Estimates, from a fitted model

For each compound: ML-estimated volume per atom [Å³]; ML-estimated enthalpy of formation from the elements [eV per atom]; ML-estimated fusion temperature [K]
CaAuPO<sub>5</sub>: 13.1 -2.19 1300
HgSe<sub>3</sub>: 27 -0.09 690
CaZn<sub>9.9</sub>Hg<sub>1.1</sub>: 16.9 -0.16 900
ZnP: 17.5 -0.30 1200
VCuSi (Pnma): 13.0 -0.33 1500
Ga4Ge2S3O7: 16.4 -1.75 1400
Cr7As3O18: 10.3 -2.05 1900
KLuO2: 15.3 -3.08 2200
FeSe1.94I0.06: 17.4 -0.36 1300
CsSr<sub>2</sub>V<sub>3</sub>O<sub>10</sub> (P4/mmm): 16.8 -2.76 1300
BrH<sub>7</sub>WBa<sub>3</sub>O<sub>2</sub>Cl<sub>6</sub>: 18.9 -1.67 750
MnH₆Tm₆O₂N₄: 11.5 -1.69 1600
LiLuS<sub>3</sub>O<sub>8</sub>: 13.8 -2.02 860
Sr<sub>6</sub>Na<sub>2</sub>Nb<sub>2</sub>P<sub>2</sub>O<sub>17</sub>: 13.7 -3.08 1800
YH<sub>5</sub>TeAsO<sub>4</sub>F: 12.3 -1.52 720
RbH3C2S3: 17.9 -0.26 440